In place of calculations or measurements, all entries below give a machine-learned model's estimate of what the named method would yield. Some random noise has been added.

With the ML-estimated HSE06 functional, the binding energy (positive if they attract) (between neutral defects) for Li(Zn)–Si(Te) in ZnTe (zinc telluride) works out to 0.40 eV.
For copper substituting for W next to an extra scandium atom on the monolayer in WSe₂ monolayer, the pair binding energy (energy of the isolated neutral defects minus that of the neutral pair) at the ML-estimated HSE06 level of theory is about 4.57 eV.
For the binding energy (positive if they attract) (between neutral defects) of a Pd interstitial adjacent to a substitutional Pd impurity at the Al site in θ-Al₂O₃ (C2/m), ML-estimated HSE06 yields 1.9 eV.
Applied to B(W)-Pt(W) in 2H-tungsten(IV) selenide, ML-estimated HSE06 gives the binding energy (positive if they attract) (between neutral defects) as 1.3 eV.
Checked the ML-estimated HSE06 binding energy of the complex (neutral pair from neutral constituents, energy released on pairing) for a vacancy–Ag defect pair (V$_{\mathrm{N}}$–Ag$_{\mathrm{i}}$) in h-boron nitride and got 4.2 eV.
We consider the silver-selenium pair (Ag_Si–Se_N) in β-Si3N4, for which the ML-estimated HSE06 binding energy (positive if they attract) (between neutral defects) is about 6.1 eV.
For the association energy (> 0 is attractive) for neutral pair from neutral constituents of the Ru-Ru pair (Ru_i–Ru_La) in hexagonal lanthanum oxide, ML-estimated HSE06 yields 2.55 eV.
ML-estimated HSE06 predicts the association energy (positive means attraction) for neutral pair from neutral constituents for a pair made of As on the Ca site and Mo on the Ca site (As_{Ca}–Mo_{Ca}) in fluorite CaF₂ to be about 0.55 eV.
The pair binding energy (isolated defects minus complex) for neutral defects obtained with ML-estimated HSE06 for a vacancy of Zn next to Si on Zn's site in zinc-blende ZnSe (F-43m) is 3.81 eV.
According to ML-estimated HSE06, the association energy (neutral defects, isolated defects minus complex) for Al on Sn's site next to Li on Sn's site in rutile SnO2 (P42/mnm) equals -0.3 eV.
Evaluating the binding energy (positive if they attract) (between neutral defects) for the Ag_i–Va_Sb pair in zinc-blende gallium antimonide (F-43m, #216) with ML-estimated HSE06 gives about 2.1 eV.
Within the ML-estimated HSE06 approximation, the defect-pair binding energy (all species neutral, positive for attraction) for the nearest-neighbour configuration of the fluorine adatom and rhenium on the Mo sublattice in MoS₂ monolayer takes the value 1.44 eV.
Using ML-estimated HSE06, we find that the E_bind for neutral pair from neutral constituents (positive = bound) for Na on B's site next to interstitial B in cubic BAs (F-43m) is 4.8 eV.
Applied to a complex of the C interstitial and the vanadium interstitial in ZnTe (zinc telluride), ML-estimated HSE06 gives the binding energy (positive if they attract) (between neutral defects) as 3.7 eV.
